# Estimates from a network trained on simulations

[ML-r²SCAN] Y2Sb3O7 [C2/m]: E_f = -2.37 eV per atom
[ML-r2SCAN+rVV10] Sr2Ga3Ge [P-6m2], neutral Ga vacancy, Ga-rich: defect formation enthalpy ΔHf = 1.40 eV
[ML-HSE06 with spin–orbit coupling] Zn0.3125Cd0.6875Se/AlSb heterostructure on InP(001) (remark: this method failed a lab check): CBO (AlSb − Zn0.3125Cd0.6875Se) = 0.90 eV
[ML-HSE06 with spin–orbit coupling] ZnTe/AlAs0.5625Sb0.4375 heterostructure on InP(001) (remark: this method failed a lab check): CBO (AlAs0.5625Sb0.4375 − ZnTe) = -0.47 eV
[ML-r²SCAN] Ta6C2N [P312]: predicted bandgap = 0.00 eV
[an ML model of a learned potential] Si–Sb–Te–S glass (4 at.% Si, 7 at.% Sb, 38 at.% Te and 51 at.% S): density (d) = 4.12 g/cm^3
[ML-HSE06] C30H38N4O6S2 [P-1], O vacancy (remark: further charges may be stable): (+/0) thermodynamic transition level above the valence band edge = 0.26 eV
[ML-r2SCAN+rVV10] Bi–La–Sb–S glass (41 at.% Bi, 7 at.% La, 34 at.% Sb and 18 at.% S) (remark: a learned potential made the glass): elastic modulus (E) = 31.6 GPa
[ML-r²SCAN] KAu2Zn2 [I4/mmm], K and Au on each other's sites, charge: 0: site-exchange energy for two neighboring atoms = 2.46 eV
[ML-r2SCAN+rVV10] ML BiOI contacted by PdBi2: unrelaxed interfacial cleavage energy = 0.29 J/m^2
[ML-r²SCAN] bcc Cr, dilute In dopant: solution enthalpy referenced to the pure solute element = 1.23 eV
[ML-r2SCAN with HSE06 band edges] Sr(NO3)2 [Pa-3], Li_Sr (remark: further charges may be stable): acceptor ionization energy (0/−) = 2.16 eV
[ML-r2SCAN+rVV10] Mn2Zn2PbS6 [R3m] (remark: without LO-TO splitting): highest optical phonon frequency at Γ = 346 cm^-1
[ML-r²SCAN] Mg5O(OH)8 [P-3m1], (01-13) slab: E_surf = 0.55 J/m^2
[ML-r2SCAN with HSE06 band edges] Zr5Te4 contact to CdZnTe2(001) (remark: this method failed a lab check): n-type barrier height = 0.62 eV
[ML-r2SCAN+rVV10 with HSE06 band edges] monolayer GaTe on Pb(100) (remark: this method failed a lab check): n-type barrier height = 0.49 eV
[ML-r2SCAN+rVV10] C10H10FP2Cu2V [C2/c]: effective mass of holes = 5.4 m0
[ML-r2SCAN+rVV10] CsY(SeO3)Cl2 [P21/c] (remark: without LO-TO splitting): highest optical phonon frequency at Γ = 850 cm^-1
[ML-r²SCAN] Cu5Au4Ge [Cm]: bulk modulus B = 144 GPa
[ML-r²SCAN] InMo4Se8 [F-43m]: high-frequency relative permittivity = 11.6
[ML-r2SCAN+rVV10] amorphous Si49K35Na16 oxide (remark: a learned potential made the glass): elastic modulus (E) = 38.0 GPa
[ML-r2SCAN with HSE06's shift] amorphous Ge95Ag5 oxide (remark: a learned potential made the glass; this method failed a lab check): predicted E_Tauc = 4.56 eV
[ML-r²SCAN] V4Sb3Mo3P6O33 [P1]: E_f = -2.23 eV per atom
[ML-r2SCAN+rVV10 with HSE06 band edges] Fm-3m LaTe(100) on I41/amd HfSiO4(110), fit 2 (remark: this method failed a lab check): n-type barrier height = 1.29 eV
[ML-r²SCAN] amorphous Al56B21Zr14Mg9 oxynitride with 50% N (remark: a learned potential made the glass): ε(0) = 11.2
[ML-r2SCAN+rVV10] amorphous Ni57Zr40Si3 oxide (remark: a learned potential made the glass): mass per unit volume = 5.52 g/cm^3
[ML-r²SCAN] Ba in Pt at 800 K: segregation free energy at grain boundaries (ΔF_seg) = -1.92 eV
[ML-r2SCAN+rVV10] ML MoSe2 contacted by Cu3Au(111): unrelaxed interfacial cleavage energy = 0.79 J/m^2
[ML-r2SCAN+rVV10] SnTe(100)/Ca4Bi2O(001) interface (remark: this method failed a lab check): work of interfacial separation = 0.66 J/m^2
[ML-r2SCAN+rVV10] ZnCd3Ga8Se16 [R-3m], (01-12) slab: IP = 5.87 eV
[ML-r2SCAN with HSE06 band edges] La2O2Se [P-3m1], C_O (remark: further charges may be stable): acceptor ionization energy (0/−) = 1.62 eV
[ML-r2SCAN with HSE06 band edges] La3CuGeS7 [P63], Hg on Cu's site (remark: further charges may be stable): (+/0) thermodynamic transition level above the valence band edge = 2.27 eV